Approximate values from a learned model for materials that may not exist:

ML-r²SCAN+rVV10 gives Zn2Be2TeSe3 in Pc a static dielectric constant ε0 of 9.
ML-r²SCAN and HSE06 predicts that CuOsF6 in P-1 has a static dielectric constant ε0 of 5.3.
ML-DFT (r2SCAN) predicts that Sr2Pt3O8 in R-3m has a static dielectric constant ε0 of 9.
ML-DFT (r2SCAN) gives TiTaVO7 in P213 a static dielectric constant ε0 of 30.
ML-DFT (r2SCAN) gives Sr3LaTa3O12 in P42/nmc a static dielectric constant ε0 of 48.
ML-r²SCAN+rVV10 and PBEsol+U gives Ca2YMn3Ge3S9 in C2/m a static dielectric constant ε0 of 30.
ML-r²SCAN and r²SCAN+rVV10 predicts that AlGeAs in R3m has a static dielectric constant ε0 of 12.
ML-DFT (r2SCAN) gives SrAl2Si2C4 in P4/m a static dielectric constant ε0 of 17.
ML-DFT (r2SCAN) gives FrKSnO3 in C2/c a static dielectric constant ε0 of 10.
ML-r²SCAN and r²SCAN+rVV10 gives LiBaBi in P63/mmc a static dielectric constant ε0 of 20.
ML-PBEsol+U gives EuMg2Bi2 in P-3m1 a static dielectric constant ε0 of 19.
ML-DFT (r2SCAN) predicts that Zn4P6N12S in I-43m has a static dielectric constant ε0 of 8.
ML-r²SCAN and r²SCAN+rVV10 predicts that Cs3Ra4Np2Sc3Zn3S21 in P21 has a static dielectric constant ε0 of 12.
ML-DFT (r2SCAN) gives Ba2GaNbO6 in Fm-3m a static dielectric constant ε0 of 31.
ML-DFT (r2SCAN) predicts that ThBe6Al2SiO13 in I41/a has a static dielectric constant ε0 of 12.
ML-r²SCAN and HSE06 predicts that Nd4FeOS6 in P63mc has a static dielectric constant ε0 of 21.